A fitted model's guesses (not first-principles results).

compound	symmetry	case	functional	γ_surf [J m⁻²]
Ti3Zr2Si3(21-30)	P63/mcm	-	ML-r2SCAN	2.2
Nb8C3N2	C2/m	(201) surface	ML-r2SCAN	2.6
Zr3Te4(010)	Cmmm	-	ML-r2SCAN	0.3
RuCu2O4(110)	I41/a	-	ML-PBEsol	1.3
ZrRuSi	P-62m	(21-31) surface	ML-r2SCAN	2.3
Zn5Ge(10-12)	P-3m1	-	ML-r2SCAN	0.5
Tl3Ti2Se4	R3m	(0001) surface	ML-r2SCAN+rVV10	0.3
Nb10Ge6B	P-31m	(0001) surface	ML-PBEsol	2.2